# Approximate values from a learned model (not simulated directly)

Calculations on amorphous Ge–As–Sb–S (5 at.% Ge, 33 at.% As, 60 at.% Sb and 2 at.% S) with ML-r2SCAN+D3 (remark: a learned potential made the glass) yield a ΔE_form of 0.01 eV/atom.
Calculations on amorphous Sb83Ta11Mg6 oxynitride with 22% N with ML-r2SCAN meta-GGA (remark: a learned potential made the glass) yield a ΔE_form of -1.56 eV/atom.
With ML-r2SCAN meta-GGA, we obtain for amorphous Si44Y30Al26 oxide (remark: a learned potential made the glass) a ΔE_form of -3.25 eV/atom.
With ML-r2SCAN+D3, we obtain for amorphous Ga–Ge–Sb–S (11 at.% Ga, 51 at.% Ge, 6 at.% Sb and 32 at.% S) (remark: a learned potential made the glass) a ΔE_form of -0.17 eV/atom.